Output of a DFT surrogate for materials that may not exist.

We ran ML-DFT (r2SCAN) on paraelectric P2S6Sn2 and found that its conduction-band effective mass is 0.75 mₑ. When ML MoSSe (Se side down) on a Ru(10-11) electrode is calculated with ML-r²SCAN+rVV10 with HSE06 band edges (remark: this method failed a lab check), the Φ_Bn is 0.98 eV. When ML ZrS3 on a PdBi2 electrode is calculated with ML-r²SCAN+rVV10 with HSE06 band edges (remark: this method failed a lab check), the Φ_Bn is 0.06 eV. We ran ML-r²SCAN with HSE06 band edges on BaSi on SiGe(001) (remark: this method failed a lab check) and found that its Φ_Bn is 0.59 eV. When triclinic vanadium silver gold oxide V4Ag3AuO14 (space group P-1, #2) is calculated with ML-r²SCAN+U, the estimated VBM–CBM gap is 0.57 eV. We ran ML-DFT (r2SCAN) on the Ga impurity in Pd at T = 550 K and found that its GB segregation free energy is -0.26 eV. When triclinic CdS2TeZn2 (space group P1, #1) is calculated with ML-DFT (r2SCAN), the electronic part of the relative permittivity at the r²SCAN level is 6.31. We ran ML-DFT (r2SCAN) on orthorhombic BCaF5 (space group Pmn21, #31) and found that its E_f is -3.59 eV per atom. We ran ML-r²SCAN+rVV10 on B2NpY2Se6 (space group C2/m) and found that its conduction-band effective mass is 1.74 mₑ. When NaTaO3/KTaO3 on BaTiO3(001) is calculated with an ML model of a dielectric-dependent hybrid+SOC (remark: this method failed a lab check), the conduction-band offset (KTaO3 minus NaTaO3) is -0.34 eV. When the Al_Ge defect in orthorhombic GeO2 (space group Pbcn, #60) (growth conditions most conducive to defect formation) is calculated with ML-r²SCAN with HSE06 band edges (remark: further charges may be stable), the E_form (E_F at midgap) is 0.80 eV. When tetragonal Al2Ge4Ni2P10SbV9 (space group P4mm, #99) is calculated with ML-DFT (r2SCAN), the K_0 is 151 GPa. When rhombohedral copper bismuth oxide CuBiO3(10-11) surface (space group R-3, #148) is calculated with ML-r²SCAN+rVV10, the valence band maximum below the vacuum level is 5.06 eV. We ran ML-DFT (r2SCAN) on LiGe2PbO7 (space group P41212) and found that its m_h is 8.6 mₑ. We ran ML-r²SCAN+rVV10 on C12H9ClN4Pt (space group C2/c) and found that its conduction-band effective mass is 4.5 mₑ. When the Br impurity in Mo at T = 450 K is calculated with ML-DFT (r2SCAN), the GB segregation free energy is -1.80 eV.